Properties predicted by machine learning for materials that may not exist (not first-principles results):

Within ML-r2SCAN+rVV10, PbCl2-type EuF$_{2}$ is found to have a mean electron mass of 0.5 m_e.
Within ML-DFT (r2SCAN), Ca$_{12}$TiSnO$_{16}$ (P3$_{1}$21) is found to have a mean electron mass of 1.9 m_e.